formula	symmetry	system	method	remark	result
trigonal ordered Mg0.125Cd0.875O	P3m1	point defect H_{i}	ML-r²SCAN with HSE06 band edges	further charges may be stable	transition level above valence band (+1/0) 1.4 eV
KDyS2	R-3m	Cu on Dy's site, in the growth that favours it most	ML-r²SCAN+rVV10 with HSE06 band edges	further charges may be stable	formation energy with Fermi level in mid gap 1.4 eV
junction between Ga0.3125In0.6875P and Al0.9375In0.0625As on GaAs0.8125P0.1875(110)	-	-	ML-HSE06+SOC	this method failed a lab check	electron barrier from the first layer into the second 0.0 eV
amorphous SiO2/HfO2 with an oxide layer of 50% Ba and 50% Li	-	-	ML-r²SCAN	a learned potential made the glass; this method failed a lab check; the HfO2 is largely crystalline	threshold shift -1.20 V
CaI2(0001) (P-3m1)/SrTiO3(110) (Pm-3m) heterointerface, fit 4	-	-	ML-r²SCAN+rVV10 with HSE06 band edges	-	valence offset (film less substrate) 0.2 eV
Si0.41Ta0.34Mg0.25Ox glass	-	-	ML-r²SCAN with HSE06's shift	a learned potential made the glass; this method failed a lab check	predicted Tauc gap 5.2 eV
TiTe contact to GaN(0001)	-	-	ML-r²SCAN	-	interface energy -1.0 J/m²
monoclinic Rb2LiAlH6	Cm	-	ML-r²SCAN	-	hole mass 1.5 m_e
Pnma SnS(100) on R-3m SmSI(0001)	-	-	ML-r²SCAN+rVV10 with HSE06 band edges	4f levels left out	valence offset (film less substrate) 2.0 eV
hexagonal carbon (C)	P6_3/mmc	thorium dissolved at low concentration	ML-r²SCAN+rVV10	-	heat of solution from its element 6.1 eV
rhombohedral Cs3O3Sc	R-3m	point defect Sc_{O}	ML-HSE	further charges may be stable	transition level above valence band (0/-1) 3.4 eV
Si3N4(10-10) (P6_3/m)/LaAlO3(110) (Pm-3m) heterointerface	-	-	ML-r²SCAN+rVV10 with HSE06 band edges	-	valence offset (film less substrate) 1.9 eV
cubic potassium chlorate(VII) (KClO4)	F-43m	-	ML-r²SCAN	-	static dielectric constant 4.5
YRh2 contact to GaSb(001)	-	-	ML-r²SCAN	-	interface energy 0.2 J/m²
Sr2Nb4Sb3Si	P-4m2	-	ML-r²SCAN	-	plasma frequency 2.9 eV
LiS2Mg3	R-3m	(10-17) surface	ML-r²SCAN	-	work function 3.0 eV